ML-r2SCAN+U predicts that Ba2CrVO6 in Fm-3m, No. 225 has a highest phonon frequency of 723 cm-1.